Estimated by a model fitted to DFT

compound & space group & system & functional & remark & result \\
\hline
rutile O2Ti & - & diffusion of the Re_Ti-Vac_Ti complex, 1- charge state & ML-DFT-HSE06 & - & migration barrier 2.48 eV \\
monoclinic O2Zr & - & Ga replacing Zr complexed with Na replacing Zr & estimated DFT-HSE06 & shallow levels aren't counted & transition level above valence band (-2/-4) 2.15 eV \\
HfO2 & No. 29 & Be replacing Hf complexed with Te replacing O & estimated DFT-HSE06 & shallow levels aren't counted & transition level above valence band (+4/+2) 1.5 eV \\
hexagonal La2O3 & P-3m1 & C on O's site next to Y on La's site & estimated DFT-HSE06 & shallow levels aren't counted & transition level above valence band (+2/0) 3.08 eV \\
β-Ga2O3 & No. 12 & Ca replacing Ga complexed with N at an interstitial site & estimated DFT-HSE06 & shallow levels aren't counted & transition level above valence band (+1/0) 1.78 eV \\
diamond-cubic Ge & - & migration of the Cr interstitial, 2+ charge state & surrogate DFT-r2SCAN & - & migration barrier 0.65 eV \\
B1 MgO & - & Al replacing Mg complexed with Sn replacing Mg & ML-DFT-HSE06 & shallow levels aren't counted & transition level above valence band (+3/+1) 4.12 eV \\
diamond cubic Si & - & substitutional Mg impurity complexed with H at an interstitial site & ML-DFT-HSE06 & - & binding energy (positive if they attract) (Mg_Si(0) + H_i(+1) → Mg_Si–H_i(+1)) 1.27 eV \\
antiferrodistortive O3SrTi & - & Ca replacing Ti complexed with Sc replacing Ti & ML-predicted DFT-HSE06 & - & binding energy (positive if they attract) (Ca_Ti(-2) + Sc_Ti(-1) → Ca_Ti–Sc_Ti(-3)) -0.28 eV \\
rutile GeO2 & No. 136 & Te replacing O complexed with W replacing Ge & ML-DFT-HSE06 & - & binding energy (positive if they attract) (Te_O(+2) + W_Ge(+2) → Te_O–W_Ge(+4)) -0.95 eV \\
theta-Al2O3 & C2/m & N on O's site next to Sn on Al's site & ML-predicted DFT-HSE06 & shallow levels aren't counted & transition level above valence band (+1/0) 1.48 eV \\
4H-CSi & - & Cl replacing C complexed with Ti replacing Si & surrogate DFT-HSE06 & shallow levels aren't counted & transition level below conduction band (+1/0) 0.5 eV \\